Estimates for ideal, clean interfaces

hexagonal La(0001) grown on Co₂Si(001); ML-r²SCAN+rVV10; separation work 3.4 J/m2
NaCl(100) grown on MgMoN₂(101̄2); ML-r²SCAN+rVV10; separation work 0.37 J/m2
Ac(111) grown on NbIr(110); ML-r²SCAN+rVV10; separation work 2.98 J/m2
ScPt(110) grown on PrNbO₄(221̄); ML-r²SCAN+rVV10 (remark: this method failed a lab check: work of separation); separation work 1.57 J/m2
CoPt(001) grown on InPO₄(010); ML-r²SCAN+rVV10 (remark: this method failed a lab check: work of separation); separation work 1.49 J/m2
Ce(001)/BN(110) (zinc blende structure); ML-r²SCAN+rVV10 (remark: this method failed its lab check); ideal work of separation (W_sep) 1.86 J/m2
Ti₃Ge(110) grown on IrAs₃(110); ML-r²SCAN+rVV10 (remark: this method failed a lab check: work of separation); separation work 3.22 J/m2
AlB2-type YSi₂(101̄1) grown on PrOBr(001); ML-r²SCAN+rVV10 (remark: this method failed a lab check: work of separation); separation work 0.27 J/m2
Pna21 ZnGeN2(100) on F-43m SiC(111)A; ML-r²SCAN+rVV10; separation work 3.52 J/m2
P63/mmc Zr(10-10) on I4/mmm Ba2ZrS4(001); ML-r²SCAN+rVV10 (remark: this method failed a lab check: work of separation); separation work 1.81 J/m2
Ir(111)/SrF₂(111) (fluorite type); ML-r²SCAN+rVV10 (remark: this method failed a lab check: a work of adhesion's change between two substrates); ideal work of separation (W_sep) 0.56 J/m2
HfH₂(112) grown on rhombohedral Al₂O₃(0001); ML-r²SCAN+rVV10 (remark: this method failed a lab check: work of separation); separation work 1.91 J/m2
AgMg(110)/N-terminated MoN(112̄0) (δ-MoN type); ML-r²SCAN+rVV10 (remark: this method has passed no lab check, and failed one on pairs that react); ideal work of separation (W_sep) 1.57 J/m2
Ir(111)/PbF₂(111) (fluorite type); ML-r²SCAN+rVV10 (remark: this method failed a lab check: a work of adhesion's change between two substrates); ideal work of separation (W_sep) 0.86 J/m2
Au(100) grown on tetragonal HfO₂(100); ML-r²SCAN+rVV10 (remark: this method failed a lab check: work of separation); separation work 0.98 J/m2
LaTe(100) grown on TiTc(100); ML-r²SCAN+rVV10; separation work 2.41 J/m2
Ni₃Sn₄(100) grown on Cu₃Sn(021); ML-r²SCAN+rVV10; separation work 2.25 J/m2
Fe₂B(101) grown on In(101); ML-r²SCAN+rVV10; separation work 2.1 J/m2
P-3m1 Ni2In3(01-11) on Pm-3m LaZn(110); ML-r²SCAN+rVV10; separation work 2.14 J/m2
AlP(111)B grown on TiO₂(100) [P4₂/mnm]; ML-r²SCAN+rVV10; separation work 0.57 J/m2
ScRh₃(110) grown on Cr₃C₂(001); ML-r²SCAN+rVV10; separation work 4.99 J/m2
R-3m CuGaO2(01-12) on P4/nmm AgLaOS(001); ML-r²SCAN+rVV10; separation work 0.84 J/m2
CdSnP₂(110) grown on Na₂HgO₂(110); ML-r²SCAN+rVV10; separation work 0.48 J/m2
ZrC(100) grown on Ba₂PCl(101̄4); ML-r²SCAN+rVV10 (remark: this method failed a lab check: work of separation); separation work 1.05 J/m2